Neural-network predictions (not calculations).

Formula; Space group; Theory; Result
CrInCaF6; P312, No. 149; ML-HSE06; high-frequency dielectric constant 2.46
InNa3As2Se2S4; P-1, No. 2; ML-r²SCAN; r2SCAN electronic dielectric constant 5.60